## MgZnP4 in P41, at 300 K
ML-r2SCAN results
v_median of heat-carrying phonons: 3.19 km/s